ML estimates for known or invented materials:

- Bi2Ge2Mg (space group #1), Ge/Bi site exchange, charge: 0: ML-r²SCAN+rVV10 energy to exchange two nearby atoms 0.31 eV
- MgRh (space group #221), Mg/Rh site exchange, charge: 0: ML-r²SCAN energy to exchange two nearby atoms 1.48 eV
- CoGaPtZn (space group #216), Co/Pt site exchange, charge: 0: ML-r²SCAN energy to exchange two nearby atoms 0.06 eV
- Bi9Li12Ni6Pb3Sc4 (space group #25), Li/Pb site exchange, charge: 0: ML-r²SCAN energy to exchange two nearby atoms 0.74 eV
- GeO4Zn2 (space group #95), Ge/Zn site exchange, charge: 0: ML-r²SCAN energy to exchange two nearby atoms 1.05 eV
- RuNi3Si4 (space group P21/m), Ru and Ni on each other's sites, charge: 0: ML-r²SCAN energy to exchange two nearby atoms 0.23 eV
- TaV2Rh (space group Ama2), Rh and V on each other's sites, charge: 0: ML-r²SCAN energy to exchange two nearby atoms 0.91 eV
- LaPY4 (space group #124), La/Y site exchange, charge: 0: ML-r²SCAN energy to exchange two nearby atoms 0.08 eV
- Ta5Rh3 (space group I4/mcm), Rh and Ta on each other's sites, charge: 0: ML-r²SCAN energy to exchange two nearby atoms 1.22 eV
- Bi3PdPtSb3 (space group #10), Sb/Pd site exchange, charge: 0: ML-r²SCAN energy to exchange two nearby atoms 1.68 eV
- O8SnTi3 (space group #71), Sn/Ti site exchange, charge: 0: ML-r²SCAN energy to exchange two nearby atoms -0.26 eV
- ordered Mg0.125Zn0.875O (space group #216), Zn/Mg site exchange, charge: 0: ML-r²SCAN+rVV10 energy to exchange two nearby atoms -0.05 eV
- Al4PdSi3Sr2 (space group #115), Pd/Si site exchange, charge: 0: ML-r²SCAN energy to exchange two nearby atoms 0.03 eV
- O2SrTi (space group #99), Sr/Ti site exchange, charge: 0: ML-r²SCAN+U energy to exchange two nearby atoms 4.25 eV
- O8V2Zn3 (space group #64), Zn/V site exchange, charge: 0: ML-r²SCAN energy to exchange two nearby atoms 3.50 eV
- CoHfP (space group #187), Co/P site exchange, charge: 0: ML-r²SCAN energy to exchange two nearby atoms 3.37 eV